Machine-learning estimates, not calculations

Task: estimate the estimated r2SCAN+rVV10 result for fcc Ni(110) with a cubic CoSi(110) overlayer.
Answer: work of separation 4.8 J m⁻²

Q: What does estimated r2SCAN+rVV10 give for delafossite PtCoO₂(0001) with a B20 PdGa(110) overlayer?
A: The work of separation is 4.8 J m⁻².

Task: estimate the estimated r2SCAN+rVV10 result for cubic MgAl₂O₄(100) with a cubic ScPt₃(110) overlayer (remark: this method failed a lab check: work of separation).
Answer: work of separation 2.2 J m⁻²

Q: What does estimated r2SCAN+rVV10 give for P63/mmc Ru(10-10) on I4/mcm Ta5Si3(110)?
A: The work of separation is 5.5 J m⁻².

Task: estimate the estimated r2SCAN+rVV10 result for cubic MgPd(110) with a cubic LaCd(110) overlayer.
Answer: work of separation 2 J m⁻²

Task: estimate the estimated r2SCAN+rVV10 result for Mg(0001) on a Si-terminated 312 MAX-structured Ti₃SiC₂(0001) substrate (remark: this method has passed no lab check, and failed one on pairs that react).
Answer: work of separation 1.9 J m⁻²

Q: What does estimated r2SCAN+rVV10 give for hexagonal PtSn(101̄1) with a hexagonal NbAu₂(101̄0) overlayer?
A: The work of separation is 3.8 J m⁻².

Task: estimate the estimated r2SCAN+rVV10 result for cubic CsBr(100) with a cubic SrMg(100) overlayer (remark: this method failed a lab check: work of separation).
Answer: work of separation 0.3 J m⁻²

Q: What does estimated r2SCAN+rVV10 give for tetragonal HfO₂(100) with an orthorhombic HfSi₂(021) overlayer (remark: this method failed a lab check: work of separation)?
A: The work of separation is 1.1 J m⁻².

Q: What does estimated r2SCAN+rVV10 give for cubic V₃Sb(100) with a tetragonal Nb₅Si₃(110) overlayer?
A: The work of separation is 4.1 J m⁻².

Task: estimate the estimated r2SCAN+rVV10 result for cubic TaN(100) with a fcc Th(111) overlayer.
Answer: work of separation 2.6 J m⁻²

Q: What does estimated r2SCAN+rVV10 give for cubic ScN(100) with an orthorhombic IrSi(101) overlayer (remark: this method failed a lab check: work of separation)?
A: The work of separation is 2.1 J m⁻².

Q: What does estimated r2SCAN+rVV10 give for δ-NbN(100) with a cubic TmMg(110) overlayer?
A: The work of separation is 2.7 J m⁻².

Task: estimate the estimated r2SCAN+rVV10 result for Fm-3m Co2MnAl(100) on Pnma HfSi(110).
Answer: work of separation 3.6 J m⁻²

Q: What does estimated r2SCAN+rVV10 give for Cmc21 MoP2(111) on P-3m1 La2O3(0001) (remark: this method failed a lab check: work of separation)?
A: The work of separation is 1.1 J m⁻².

Q: What does estimated r2SCAN+rVV10 give for I4/m Ta4N5(100) on Pm-3m Ti3AlC(100)?
A: The work of separation is 3.4 J m⁻².

Task: estimate the estimated r2SCAN+rVV10 result for cubic Cu₃TaSe₄(100) with a cubic SrPd₂(100) overlayer (remark: this method failed a lab check: work of separation).
Answer: work of separation 1.7 J m⁻²

Task: estimate the estimated r2SCAN+rVV10 result for C15 YNi₂(100) with a MAX-phase Ti₂AlN(0001) overlayer.
Answer: work of separation 4.1 J m⁻²

Task: estimate the estimated r2SCAN+rVV10 result for P63/mmc Ti(10-11) on Fm-3m ScB12(110).
Answer: work of separation 5.7 J m⁻²

Q: What does estimated r2SCAN+rVV10 give for Pnma LaGaO3(100) on R-3c NdAlO3(10-14)?
A: The work of separation is 3.3 J m⁻².

Task: estimate the estimated r2SCAN+rVV10 result for fcc Pt(111) with a cubic MgAu(111) overlayer.
Answer: work of separation 3.2 J m⁻²

Task: estimate the estimated r2SCAN+rVV10 result for Fm-3m Co2MnGa(100) on P4/mmm CuAu(001).
Answer: work of separation 4.4 J m⁻²

Task: estimate the estimated r2SCAN+rVV10 result for I4/mmm ZrAl3(001) on I-4 Cu2ZnSnSe4(001) (remark: this method failed a lab check: work of separation).
Answer: work of separation 1.9 J m⁻²

Task: estimate the estimated r2SCAN+rVV10 result for tetragonal CdAs₂(110) with a hexagonal Nb₄AlC₃(0001) overlayer (remark: this method failed a lab check: work of separation).
Answer: work of separation 2.6 J m⁻²